Compound & Space group & System & Functional & Remark & Result \\
\hline
amorphous (SiO2)0.633(La2O3)0.13(TiO2)0.237 & - & - & ML-r2SCAN+rVV10 & a learned potential made the glass & density (d) 3.68 g/cm^3 \\
Sc2NbV4GaW3 & Pmmm & - & ML-r²SCAN & - & predicted band gap 0.00 eV \\
P41212 TeO2(110) on F-43m GaAs(110) & - & - & ML-r2SCAN+rVV10 with HSE06 band edges & - & valence band offset E_v(film) − E_v(substrate) -1.99 eV \\
lanthanum metal (La) & I4/mmm & Al at infinite dilution & ML-r²SCAN & - & solution energy relative to the elemental solute -0.57 eV \\